# A fitted model's guesses for materials that may not exist (not simulated directly)

amorphous Al23.2Ba11La8O57.8 by ML-r²SCAN (remark: a learned potential made the glass) => static relative permittivity 13.1
amorphous germanium-antimony-selenium-sulfur (24 at.% Ge, 27 at.% Sb, 38 at.% Se and 11 at.% S) by ML-r²SCAN (remark: a learned potential made the glass) => static relative permittivity 21.5
amorphous La46Co40Si14 oxide by ML-r²SCAN (remark: a learned potential made the glass) => static relative permittivity 18.2
amorphous Ba26.2Zr11.6Y5.2O57.1 by ML-r²SCAN (remark: a learned potential made the glass) => static relative permittivity 17.3